Approximate values: calculated results with some random noise added.

Approximate r2SCAN+rVV10 with HSE06 band edges predicts the valence offset (film less substrate) for Cmce FeSi2(110) on Pmn21 Cu2MgSiS4(010) to be about 1.4 eV.
System: Amm2 BaTiO3(100) on Fd-3m MgAl2O4(100); functional: approximate r2SCAN+rVV10 with HSE06 band edges; valence offset (film less substrate): about 1.82 eV.
We consider the cubic Ca$_{3}$BiN(110)/orthorhombic LaYO$_{3}$(100) interface, for which the approximate r2SCAN+rVV10 with HSE06 band edges valence offset (film less substrate) is about 4.15 eV.
Turning to the cubic InAs(110)/tetragonal Ca$_{4}$Sb$_{2}$O(001) interface, the approximate r2SCAN+rVV10 with HSE06 band edges valence offset (film less substrate) amounts to about -0.22 eV.
Estimated valence offset (film less substrate) for the orthorhombic Ag$_{3}$PS$_{4}$(010)/monoclinic PbTi$_{3}$O$_{7}$(001) interface (approximate r2SCAN+rVV10 with HSE06 band edges): 1.09 eV.
Using approximate r2SCAN+rVV10 with HSE06 band edges, we find that the valence offset (film less substrate) for the tetragonal Ca$_{4}$As$_{2}$O(001)/cubic ZnS(110) interface is 1.08 eV.
The approximate r2SCAN+rVV10 with HSE06 band edges prediction for the valence offset (film less substrate) of the cubic Sc$_{2}$O$_{3}$(100)/cubic Sc$_{4}$C$_{3}$(100) interface is about -4.2 eV.
In the case of the hexagonal CdSe(11$\bar{2}$0)/cubic Ca$_{3}$BiN(110) interface, the valence offset (film less substrate) from approximate r2SCAN+rVV10 with HSE06 band edges is about -2.16 eV.
Approximate r2SCAN+rVV10 with HSE06 band edges predicts the valence offset (film less substrate) for I-43d Bi4Si3O12(110) on Cmcm BaPdS2(010) to be -2.68 eV.
The entry for the rhombohedral BiFeO$_{3}$(11$\bar{2}$0)/cubic SiGe(110) interface records the approximate r2SCAN+rVV10 with HSE06 band edges valence offset (film less substrate) as -2.79 eV.
Note on the cubic InAs(110)/zinc-blende AlSb(110) interface: valence offset (film less substrate) with approximate r2SCAN+rVV10 with HSE06 band edges is about -0.12 eV.
System: the rhombohedral B$_{6}$As(10$\bar{1}$1)/rock-salt MgO(100) interface; functional: approximate r2SCAN+rVV10 with HSE06 band edges; valence offset (film less substrate): -0.98 eV.
The valence offset (film less substrate) obtained with approximate r2SCAN+rVV10 with HSE06 band edges for the X$_{1}$-La$_{2}$SiO$_{5}$(010)/hexagonal WS$_{2}$(0001) interface is about -1.88 eV.
For Cmc21 Y3GaO6(110) on P42/mnm GeO2(100), we find the approximate r2SCAN+rVV10 with HSE06 band edges valence offset (film less substrate) to be 0.31 eV.
Modelling the hexagonal Si$_{3}$N$_{4}$(11$\bar{2}$0)/tetragonal CdGeAs$_{2}$(101) interface with approximate r2SCAN+rVV10 with HSE06 band edges, one finds that the valence offset (film less substrate) is about -0.82 eV.
The approximate r2SCAN+rVV10 with HSE06 band edges data give the valence offset (film less substrate) for P42/mmc PtS(110) on Fd-3m CoCr2O4(111) as 0.84 eV.
